amorphous (HfO2)0.734(Y2O3)0.241(Al2O3)0.025
functional: ML-r2SCAN+rVV10
remark: a learned potential made the glass
formation energy: -3.77 eV/atom

Cu2HfTeSe2 (I-4)
functional: ML-r2SCAN
static permittivity: 10.0